ML estimates for materials that may not exist (not calculations):

1. Os(0001) on C(110) (diamond structure): ML-r2SCAN+rVV10 (remark: this method failed a lab check) separation work 5.2 J m-2
2. Zn6ZrSc2 in P6/mmm: ML-r2SCAN ħω_p 4.5 eV
3. ruthenium containing dissolved oxygen at 700 kelvin: ML-r2SCAN GB segregation free energy -1.4 eV
4. In3AlAs4 in P-43m, Cr on In's site: ML-HSE06 (remark: further charges may be stable) acceptor ionization energy (0/-) 0.6 eV
5. junction between AlAs0.25Sb0.75 and In0.8125Al0.1875As, coherently strained to (001)-oriented In0.4375Ga0.5625As: ML-HSE06 with spin–orbit coupling (remark: this method failed a lab check) conduction band offset E_c(second layer) − E_c(first layer) -0.7 eV
6. amorphous 36.1Ga2O3-63.9TiO2 (mol%): ML-r2SCAN (remark: a learned potential made the glass) static dielectric constant ε_0 18
7. K2ZrSi3O9·H2O in P212121: ML-HSE06 predicted electronic band gap 6.7 eV
8. MoTlF6 in P-1: ML-HSE06 ion-clamped dielectric constant 2.7